Surrogate-model predictions

## Bi2In4S9(100) [P21/m]/NaLuS2(10-14) [R-3m] junction
ML-predicted r2SCAN+rVV10 results
work of separation W_sep: 0.48 J/m2

## Ag2F(01-11) [P-3m1]/Ti3AlC2(0001) [P63/mmc] junction
ML-predicted r2SCAN+rVV10 results
work of separation W_sep: 4.03 J/m2

## PaAs2(001) [P4/nmm]/ZrTe2(0001) [P-3m1] junction
ML-predicted r2SCAN+rVV10 results
work of separation W_sep: 0.44 J/m2

## Pnma FeB(001) on P21/c Ba2TiO4(010)
ML-predicted r2SCAN+rVV10 results
remark: this method failed a lab check: work of separation
work of separation W_sep: 0.73 J/m2

## Ibam SiSe2(100) on Cmcm InI(010)
ML-predicted r2SCAN+rVV10 results
work of separation W_sep: 0.15 J/m2

## C(100) [Fd-3m]/Sr3P4(110) [Fdd2] junction
ML-predicted r2SCAN+rVV10 results
work of separation W_sep: 2.25 J/m2

## Ti(10-11) [P63/mmc]/TiSe(10-10) [P63/mmc] junction
ML-predicted r2SCAN+rVV10 results
work of separation W_sep: 2.83 J/m2

## Cu(100) [Fm-3m]/KInTe2(110) [I4/mcm] junction
ML-predicted r2SCAN+rVV10 results
remark: this method failed a lab check: work of separation
work of separation W_sep: 1.37 J/m2

## Mo5Ge3(110) [I4/mcm]/NiSi(001) [Pnma] junction
ML-predicted r2SCAN+rVV10 results
work of separation W_sep: 3.49 J/m2

## interface between Fe(110) and molybdenum disilicide-type WSi2(110)
ML-predicted r2SCAN+rVV10 results
remark: this method has passed no lab check, and failed one on pairs that react
work of separation W_sep: 4.62 J/m2

## P63/mmc Ti(0001) on P63mc ZnS(0001)A [4H polytype]
ML-predicted r2SCAN+rVV10 results
remark: this method failed a lab check: work of separation
work of separation W_sep: 2.53 J/m2

## Pm-3m HfIr3(111) on R-3 La4Ti3O12(01-12)
ML-predicted r2SCAN+rVV10 results
remark: this method failed a lab check: work of separation
work of separation W_sep: 1.88 J/m2

## V3B2(100) [P4/mbm]/TlAsS2(001) [P21/c] junction
ML-predicted r2SCAN+rVV10 results
remark: this method failed a lab check: work of separation
work of separation W_sep: 3.33 J/m2

## Ta2C(01-11) [P-3m1]/CsPbBr3(100) [Pm-3m] junction
ML-predicted r2SCAN+rVV10 results
remark: this method failed a lab check: work of separation
work of separation W_sep: 1.1 J/m2

## NiSi(001) [Pnma]/MgAl2C2(10-11) [P-3m1] junction
ML-predicted r2SCAN+rVV10 results
remark: this method failed a lab check: work of separation
work of separation W_sep: 2.2 J/m2

## RuB2(001) [Pmmn]/CdTe(110) [F-43m] junction
ML-predicted r2SCAN+rVV10 results
remark: this method failed a lab check: work of separation
work of separation W_sep: 1.55 J/m2

## interface between Sr(001) and MnP-type PtSi(011)
ML-predicted r2SCAN+rVV10 results
remark: this method has passed no lab check, and failed one on pairs that react
work of separation W_sep: 2.19 J/m2

## RuAl(110) on LaPO4(010) (monazite structure)
ML-predicted r2SCAN+rVV10 results
remark: this method failed a lab check: a work of adhesion's change between two substrates
work of separation W_sep: 0.71 J/m2

## PdCoO2(0001) [R-3m]/SeO2(100) [P42/mbc] junction
ML-predicted r2SCAN+rVV10 results
remark: this method failed a lab check: work of separation
work of separation W_sep: 1.76 J/m2

## P4/mmm FePt(100) on Fm-3m LiH(100)
ML-predicted r2SCAN+rVV10 results
remark: this method failed a lab check: work of separation
work of separation W_sep: 2.3 J/m2

## W2B(101) [I4/mcm]/SrPd2(100) [Fd-3m] junction
ML-predicted r2SCAN+rVV10 results
work of separation W_sep: 3.19 J/m2

## ZrAl3(001) [I4/mmm]/TiO(20-1) [C2/m] junction
ML-predicted r2SCAN+rVV10 results
work of separation W_sep: 2.17 J/m2

## Si(111) [Fd-3m]/Cu2CdSiSe4(010) [Pmn21] junction
ML-predicted r2SCAN+rVV10 results
work of separation W_sep: 1.2 J/m2

## interface between Ru(0001) and orthorhombic perovskite-type NaTaO3(010)
ML-predicted r2SCAN+rVV10 results
remark: this method failed a lab check: a work of adhesion's change between two substrates
work of separation W_sep: 0.94 J/m2